A fitted model's guesses for possibly hypothetical materials (not first-principles results)

Formula & Space group & System & Theory & Result \\
\hline
(132) Mg$_4$MnSbN$_6$ surface & C2/m, no. 12 & - & ML-r2SCAN & Cl adsorption energy (r2SCAN) -0.80 eV \\
ZrNbGeC & P-3m1 & (02-21) surface & ML-RPBE & RPBE-calculated hydrogen adsorption energy ΔE_H* -0.46 eV \\
Rh3Ge7 & Im-3m & (321) surface & ML-r2SCAN & *NH$_3$ adsorption energy ΔE from r2SCAN -0.91 eV \\
Sr5In2Al3Sn & P-6m2 & (0001) surface & ML-RPBE & RPBE-calculated carbon adsorption energy ΔE_C* 3.55 eV \\
CaPd7 & Fm-3m & (111) surface & ML-r2SCAN & *CO adsorption energy ΔE from r2SCAN -2.34 eV \\
lanthanum tantalum oxide LaTa$_2$O$_6$ & C2/m, no. 12 & (20$\bar{1}$) facet & an ML model of the study of adsorption in HSE06 (starting from r2SCAN's structures) & E$_{ads}$ of CO (HSE06) -0.72 eV \\
Mg3Au2 & P4/nmm & (112) surface & an ML model of the study of adsorption in HSE06 (starting from r2SCAN's structures) & ΔE_H* (HSE06) -0.17 eV \\
BaTb$_2$Ir$_6$ intermetallic & P$\bar{3}$m1, no. 164 & (11$\bar{2}$2) facet & an ML model of the study of adsorption in HSE06 (starting from r2SCAN's structures) & ΔE_O* (HSE06) -1.09 eV \\
SrCa$_3$Mg$_4$ intermetallic & P4/mmm, no. 123 & (113) facet & ML-RPBE & RPBE-calculated hydrogen adsorption energy ΔE_H* -0.51 eV \\
(001) Hf$_3$SbN surface & I4/mmm, no. 139 & - & ML-r2SCAN & S adsorption energy (r2SCAN) -1.97 eV \\
barium copper niobium oxide BaCu$_3$NbO$_5$ & P222$_1$, no. 17 & (100) facet & ML-r2SCAN & H adsorption energy (r2SCAN) -0.08 eV \\
cesium chromium oxide Cs$_2$Cr$_2$O$_7$ & C2/c, no. 15 & (100) facet & an ML model of the study of adsorption in HSE06 (starting from r2SCAN's structures) & ΔE_F* (HSE06) 1.91 eV \\
Ti5Si2N8 & P-4m2 & (001) surface & ML-r2SCAN & S adsorption energy (r2SCAN) -0.85 eV \\
(211) A15 Nb$_3$Sb surface & - & - & ML-RPBE & RPBE-calculated nitrogen adsorption energy ΔE_N* -2.03 eV \\
hafnium cobalt arsenide HfCo$_4$As$_2$ & P4$_2$/mnm, no. 136 & (310) facet & ML-r2SCAN & S adsorption energy (r2SCAN) -2.48 eV \\
ruthenium tantalum oxide RuTaO$_4$ & I4$_1$md, no. 109 & (100) facet & ML-r2SCAN & F adsorption energy (r2SCAN) -0.94 eV \\